Estimated by a model fitted to DFT

With estimated r2SCAN+rVV10, we obtain for Nb5Te4 (100)/ScPtSb (110) (remark: this method failed a lab check: work of separation) an interfacial work of separation of 1 J/m². With estimated r2SCAN+rVV10, we obtain for ZrSe3 (001)/Sb2Te3 (0001) an interfacial work of separation of 0.3 J/m². With estimated r2SCAN+rVV10, we obtain for I4/mmm Y2BiO2(103) on P42/mnm CrO2(100) an interfacial work of separation of 2.12 J/m². Calculations on RhTe (10-11)/GaP (110) with estimated r2SCAN+rVV10 (remark: this method failed a lab check: work of separation) yield an interfacial work of separation of 1.36 J/m². With estimated r2SCAN+rVV10, we obtain for the Pd (111)/LaGaO3 (120) interface (remark: this method failed a lab check: a work of adhesion's change between two substrates) an interfacial work of separation of 1.47 J/m². With estimated r2SCAN+rVV10, we obtain for SrHg (110)/ZnGeAs2 (110) (remark: this method failed a lab check: work of separation) an interfacial work of separation of 1.62 J/m². With estimated r2SCAN+rVV10, we obtain for Hf3Te2 (001)/Cu (111) an interfacial work of separation of 0.95 J/m². With estimated r2SCAN+rVV10, we obtain for Zr5Te6 (11-20)/PtTe2 (0001) an interfacial work of separation of 0.88 J/m².